Neural-network predictions for known or invented materials (not simulated directly):

Compound  Space group  Functional  Remark  Maximum zone-center phonon frequency (no LO-TO splitting) [cm⁻¹]
Dy5Re2O12  C2/m  ML-PBEsol+U  without LO-TO splitting  792
Li2CaZnGaP3  #8  ML-DFT-r2SCAN  without LO-TO splitting  412